Machine-learning estimates, not calculations

{"compound": "ZrTe3(001) (P21/m)/Nb(100) (Im-3m) interface", "method": "ML-predicted r2SCAN+rVV10", "W_sep [J/m²]": 2.6}
{"compound": "PdCu3(100) (Pm-3m)/BN(100) (F-43m) interface", "method": "ML-predicted r2SCAN+rVV10", "remark": "this method failed a lab check: work of separation", "W_sep [J/m²]": 2.55}
{"compound": "Cmcm Hf3AlN(001) on Fm-3m Ca(111)", "method": "ML-predicted r2SCAN+rVV10", "W_sep [J/m²]": 1.69}
{"compound": "Rh(100) (Fm-3m)/BeO2H2(011) (P212121) interface", "method": "ML-predicted r2SCAN+rVV10", "remark": "this method failed a lab check: work of separation", "W_sep [J/m²]": 0.71}
{"compound": "PaN(100) (Fm-3m)/Re(0001) (P63/mmc) interface", "method": "ML-predicted r2SCAN+rVV10", "W_sep [J/m²]": 3.5}
{"compound": "InS(100) (Pnnm)/BN(0001) (P63/mmc) interface", "method": "ML-predicted r2SCAN+rVV10", "W_sep [J/m²]": 0.18}
{"compound": "Fm-3m Fe3Al(110) on Fm-3m CaO(100)", "method": "ML-predicted r2SCAN+rVV10", "remark": "this method failed a lab check: work of separation", "W_sep [J/m²]": 1.26}
{"compound": "ScGe2(010) (Cmcm)/Tc(0001) (P63/mmc) interface", "method": "ML-predicted r2SCAN+rVV10", "W_sep [J/m²]": 3.93}
{"compound": "P4/mmm PdHg(101) on Pm-3m PdCu3(110)", "method": "ML-predicted r2SCAN+rVV10", "W_sep [J/m²]": 2.48}
{"compound": "C(111) (diamond type)/Al3Sc(111) interface", "method": "ML-predicted r2SCAN+rVV10", "remark": "this method failed its lab check", "W_sep [J/m²]": 1.24}
{"compound": "Au(111) (Fm-3m)/NbN(10-11) (P-6m2) interface", "method": "ML-predicted r2SCAN+rVV10", "W_sep [J/m²]": 3.35}
{"compound": "V3Sb(110) (Pm-3n)/Cr(110) (Im-3m) interface", "method": "ML-predicted r2SCAN+rVV10", "W_sep [J/m²]": 4.52}
{"compound": "TiRu(100) (Pm-3m)/HfTe2(0001) (P-3m1) interface", "method": "ML-predicted r2SCAN+rVV10", "W_sep [J/m²]": 1.67}
{"compound": "Pmmn Cu3Ge(100) on P42/mnm CrO2(101)", "method": "ML-predicted r2SCAN+rVV10", "W_sep [J/m²]": 1.62}
{"compound": "Pm-3m BaSnO3(110) on Pnnm InS(100)", "method": "ML-predicted r2SCAN+rVV10", "W_sep [J/m²]": 0.64}
{"compound": "VN(100) (Fm-3m)/Zr(0001) (P63/mmc) interface", "method": "ML-predicted r2SCAN+rVV10", "W_sep [J/m²]": 3.55}
{"compound": "MnIr(112) (P4/mmm)/Li2CeP2(10-11) (P-3m1) interface", "method": "ML-predicted r2SCAN+rVV10", "remark": "this method failed a lab check: work of separation", "W_sep [J/m²]": 2.29}
{"compound": "I41/a CaZnF4(101) on Pnma SrCO3(001)", "method": "ML-predicted r2SCAN+rVV10", "W_sep [J/m²]": 1.14}
{"compound": "La2BiO2(103) (I4/mmm)/Co(111) (Fm-3m) interface", "method": "ML-predicted r2SCAN+rVV10", "W_sep [J/m²]": 1.77}
{"compound": "rutile-type MgF2(100)/La(001) interface", "method": "ML-predicted r2SCAN+rVV10", "remark": "this method failed a lab check: a work of adhesion's change between two substrates", "W_sep [J/m²]": 0.51}
{"compound": "Cu15Si4(100) (I-43d)/Hf2Si(001) (I4/mcm) interface", "method": "ML-predicted r2SCAN+rVV10", "W_sep [J/m²]": 4.22}
{"compound": "TaN(10-11) (P-6m2)/Co(10-10) (P63/mmc) interface", "method": "ML-predicted r2SCAN+rVV10", "W_sep [J/m²]": 5.05}
{"compound": "Be(10-11) (P63/mmc)/Pd3Sn(110) (Pm-3m) interface", "method": "ML-predicted r2SCAN+rVV10", "W_sep [J/m²]": 3.79}
{"compound": "NiAl(110) on Mo2B(101) (CuAl2 structure)", "method": "ML-predicted r2SCAN+rVV10", "remark": "this method has passed no lab check, and failed one on pairs that react", "W_sep [J/m²]": 3.67}